At the ML-DFT (r2SCAN) level, the crystalline lutetium/hafnium oxide interface, with 2 interfacial O atoms per nm² (remark: a learned potential made the glass) shows a unrelaxed work of separation of 4.80 J/m².

According to ML-DFT (r2SCAN), orthorhombic Sc8GeSe3S3 (space group Cmm2) has a shear modulus of 54 GPa.

According to ML-DFT (r2SCAN), hexagonal NiNd4OSe6 (space group P63mc) (at a temperature of 300 K) has an isotopically pure lattice thermal conductivity of 0.64 W/(m K).

At the ML model of a dielectric-dependent hybrid + spin-orbit coupling level, SrZr0.25Sn0.75O3/La0.5Bi0.5ScO3 on LaLuO3(001) (remark: this method failed a lab check) shows a hole barrier from the first layer into the second of -1.08 eV.